A fitted model's guesses for real and hypothetical materials

Calculations on amorphous P30Ge10S53Se7 with ML-r2SCAN+rVV10 (remark: a learned potential made the glass) yield a mean bond length of 2.186 Å. With ML-r2SCAN+rVV10, we obtain for amorphous Zr<sub>13.2</sub>P<sub>11</sub>Sn<sub>7.2</sub>O<sub>68.5</sub> (remark: a learned potential made the glass) a mean bond length of 1.969 Å. With ML-r2SCAN+rVV10, we obtain for amorphous Al80Ga20 oxynitride with 50% N (remark: a learned potential made the glass) a mean bond length of 1.869 Å. Calculations on amorphous AlFeB (atomic ratio Al:Fe:B = 48:47:5) with ML-r²SCAN (remark: a learned potential made the glass) yield a mean bond length of 2.625 Å. Calculations on amorphous GeAsTeSe (atomic ratio Ge:As:Te:Se = 9:6:24:61) with ML-r2SCAN+rVV10 (remark: a learned potential made the glass) yield a mean bond length of 2.485 Å. Calculations on amorphous MgCOH (atomic ratio Mg:C:O:H = 38:15:6:41, 2.209 g/cm3) with ML-r2SCAN+rVV10 (remark: a learned potential made the glass) yield a mean bond length of 2.059 Å. With ML-r²SCAN, we obtain for amorphous Ta47Zn39B14 (remark: a learned potential made the glass) a mean bond length of 2.755 Å. Calculations on amorphous AlCoBaB (atomic ratio Al:Co:Ba:B = 41:30:6:23) with ML-r²SCAN (remark: a learned potential made the glass) yield a mean bond length of 2.634 Å.